Estimates, from a fitted model

# ML-estimated total thermal conductivity [W/(m K)]
BPt5Ge2 | 11.6
Sc7O5F11 | 6.3
Sc6Ge5O19 | 7.1
GdCo3B5Pd4O16 | 5.1
Sr0.99Mg0.01CO3 | 1.26
Cd0.2Mn0.8Te (#216) | 2.14
MnSbS3 | 1.47
PdF3.3Cl0.7 | 2.05
KCdAs | 2.52
Be3Zn3WSe8 | 3.49
Ba5Zr2ZnSe10 | 0.57
NdFe10Mo2 | 7.3
Ba3Si3Ag6Te2Se18 | 0.296
SrP12Os4 | 7.2
HBiTi2O6 | 1.58
IF3 | 1.14
YNiTe (#216) | 6.5
CrSnTe3 | 1.20
Bi2Hf6Ru | 9.2
BSiSe3 | 3.74
Li3ScY2F12 | 4.09
YGaS3 | 2.02
AlSbSe3 | 0.98
Sm2Zr2S7 (#227) | 1.04